Output of a DFT surrogate for possibly hypothetical materials:

We ran ML-r²SCAN+rVV10 on CdZnTe2(112) [zincblende (110)] grown on HfSiO4(101) and found that its dipole-induced potential shift at the interface is 0.77 eV. When PtGe2 (space group Fm-3m) is calculated with ML-DFT (r2SCAN), the Debye temperature ΘD based on the mean phonon frequency ⟨ω⟩ is 250 K.